Machine-learning estimates, not calculations

{"formula": "Mo(110) on ZrO2(−111) (baddeleyite structure)", "xc": "estimated r²SCAN+rVV10", "remark": "this method failed a lab check: a work of adhesion's change between two substrates", "work of separation [J m-2]": 1.82}
{"formula": "Fdd2 Y3Ge5 (001) grown on Pm-3m PrHg (110)", "xc": "estimated r²SCAN+rVV10", "work of separation [J m-2]": 1.76}
{"formula": "Im-3m Fe (110) grown on Pnma Ca3SiO (001)", "xc": "estimated r²SCAN+rVV10", "remark": "this method failed a lab check: work of separation", "work of separation [J m-2]": 1.36}
{"formula": "Fm-3m TbAs (100) grown on P6_3/mmc MoS2 (0001)", "xc": "estimated r²SCAN+rVV10", "remark": "this method failed a lab check: work of separation", "work of separation [J m-2]": 0.5}
{"formula": "I4_1md TaP (001) grown on Pm-3m HoTl (110)", "xc": "estimated r²SCAN+rVV10", "work of separation [J m-2]": 3.44}
{"formula": "Pm-3m LaPd3 (100) grown on I4/mcm W2B (211)", "xc": "estimated r²SCAN+rVV10", "work of separation [J m-2]": 4.19}
{"formula": "P63/mmc AuSn(10-11) on Pm-3m AuZn(100)", "xc": "estimated r²SCAN+rVV10", "work of separation [J m-2]": 2.1}
{"formula": "Fm-3m Co2MnAl (110) grown on I4/mmm Bi2O2Se (112)", "xc": "estimated r²SCAN+rVV10", "remark": "this method failed a lab check: work of separation", "work of separation [J m-2]": 1.51}